To the reader: each result here is what a machine-learned model estimates the named functional would give, not a calculation or measurement. Some random noise has been added.

If ML-predicted r2SCAN is used for the Ir(111)/GeO2(0001) (quartz structure) stack with Cr at a dose of 4.8e14 cm^-2 between the layers (remark: not checked against measurements), the resulting relaxed work of separation (cost per unit area of detaching the film, with the impurity on the more favourable face) is 0.82 J/m².
The relaxed adhesion energy (work per area to split the interface, minimized over which surface keeps the impurity) obtained with ML-predicted r2SCAN for the Ag(111)/rutile-type IrO2(100) interface after the addition of 4.2 B atoms per square nanometre (remark: not checked against measurements) is 0.24 J/m².
Here the relaxed separation work (lower of the values for leaving the impurity on the film or on the substrate) for the Cu(111)/MoO2(010) (tugarinovite structure) interface after the addition of 8.7e14 atoms/cm² of B (remark: this method has passed no lab check, and failed one on pairs that react) is given by ML-predicted r2SCAN+rVV10 as about 1.9 J/m².
Question: For Cu(001) deposited over 2.5 atoms of Cr per square nanometre on TiN(001) (rock salt structure) (remark: this method has passed no lab check, and failed one on pairs that react), what is the impurity-modified work of separation in ML-predicted r2SCAN+rVV10? Answer: 2.0 J/m2.
For the relaxed work of separation for the V(110)/Zr-ended Zr2SnC(0001) (211 MAX structure) junction incorporating an amount of Mg equivalent to 0.56 ML (remark: this method has passed no lab check, and failed one on pairs that react), the ML-predicted r2SCAN+rVV10 value is 2.4 J/m².
Checked the ML-predicted r2SCAN relaxed work of adhesion for an overlayer of Sn(100) on HfO2(001) (baddeleyite structure) with O at a coverage of 1 ML at the buried interface (remark: not checked against measurements) and got 1.2 J/m2.
For a system consisting of a film of Cu(111) on N-ended TaN(10-12) (tungsten carbide structure) with N at a dose of 3.9e14 cm^-2 at the interface (remark: not checked against measurements), the ML-predicted r2SCAN impurity-modified work of separation is 1.4 J/m2.
The value we adopt for the ML-predicted r2SCAN relaxed film-substrate work of separation of a film of Pd(001) on rutile-type SnO2(110) with a sheet density of 7.0e14 P atoms per cm² at the interface (remark: not checked against measurements) is about 1.02 J/m².
Here the work of separation (relaxed, with the impurity staying on whichever surface gives the lower energy) for the Cu(001)/N-ended tungsten carbide-type TaN(0001) boundary decorated with Cl at a dose of 6.7e14 cm^-2 (remark: not checked against measurements) is given by ML-predicted r2SCAN as 0.0 J/m2.
The ML-predicted r2SCAN functional places the relaxed work of separation (cost per unit area of detaching the film, with the impurity on the more favourable face) for Rh(111) in contact with LiTaO3(10-10) (lithium niobate structure) across an interface containing a sheet density of 4.3e14 Zr atoms per cm² (remark: not checked against measurements) at 2.1 J/m2.
With ML-predicted r2SCAN+rVV10, the relaxed film-substrate work of separation for Pd(111) on SiO2(101) (α-cristobalite structure) with N at 2.4 atoms per nm² where the two meet (remark: this method failed a lab check: a work of adhesion's change between two substrates) is about 0.44 J/m2.
For a system consisting of the Bi(0001)/B-ended W2B(001) (CuAl2 structure) interface with H at an areal density of 8.9 nm^-2 (remark: not checked against measurements), the ML-predicted r2SCAN relaxed work of adhesion is 0.2 J/m².
